At the ML-DFT-r2SCAN level, a solid solution of boron in aluminum at a temperature of 900 K shows a ΔG_seg (bulk → GB) of -0.8 eV.
At the ML-DFT-r2SCAN level, a solid solution of carbon in ruthenium at a temperature of 850 K shows a ΔG_seg (bulk → GB) of -1.0 eV.
At the ML-DFT-r2SCAN level, a solid solution of mercury in ruthenium at a temperature of 450 K shows a ΔG_seg (bulk → GB) of -0.9 eV.
At the ML-DFT-r2SCAN level, H in hcp Co at 600 K shows a ΔG_seg (bulk → GB) of -0.2 eV.
According to ML-DFT-r2SCAN, a solid solution of oxygen in copper at a temperature of 700 K has a ΔG_seg (bulk → GB) of -0.8 eV.
According to ML-DFT-r2SCAN, a solid solution of thallium in copper at a temperature of 850 K has a ΔG_seg (bulk → GB) of -0.7 eV.
According to ML-DFT-r2SCAN, magnesium in hexagonal close-packed cobalt at 900 K has a ΔG_seg (bulk → GB) of -0.4 eV.
At the ML-DFT-r2SCAN level, a solid solution of potassium in gold at a temperature of 700 K shows a ΔG_seg (bulk → GB) of -0.9 eV.
At the ML-DFT-r2SCAN level, B in Rh at 800 K shows a ΔG_seg (bulk → GB) of -1.1 eV.
According to ML-DFT-r2SCAN, a solid solution of tellurium in tantalum at a temperature of 650 K has a ΔG_seg (bulk → GB) of -0.9 eV.
At the ML-DFT-r2SCAN level, oxygen in hexagonal close-packed cobalt at 600 K shows a ΔG_seg (bulk → GB) of -0.9 eV.
At the ML-DFT-r2SCAN level, a solid solution of zinc in tungsten at a temperature of 600 K shows a ΔG_seg (bulk → GB) of -0.9 eV.
At the ML-DFT-r2SCAN level, a solid solution of mercury in rhodium at a temperature of 900 K shows a ΔG_seg (bulk → GB) of -0.7 eV.
According to ML-DFT-r2SCAN, a solid solution of technetium in platinum at a temperature of 800 K has a ΔG_seg (bulk → GB) of 0.0 eV.
At the ML-DFT-r2SCAN level, Au in Cu at 550 K shows a ΔG_seg (bulk → GB) of -0.3 eV.
According to ML-DFT-r2SCAN, a solid solution of calcium in copper at a temperature of 750 K has a ΔG_seg (bulk → GB) of -1.3 eV.